Properties predicted by machine learning for real and hypothetical materials.

triclinic Pd₃InBe (P1̄), (001) surface plane; ML-r2SCAN; WF 4.49 eV
Hf4Nb4Ga4SeS3 (P-3m1); ML-r2SCAN; intraband plasma frequency 2.74 eV
orthorhombic Mg₄Pb₂C₄O₁₅ (Pmmm); ML-HSE06; estimated band gap Eg 5.28 eV
trigonal Hf₂PS₂ (P3̄m1), (0001) surface plane; an ML model of the study of adsorption in HSE06 (starting from r2SCAN's structures); hydrogen adsorption energy calculated with the HSE06 hybrid functional 0.96 eV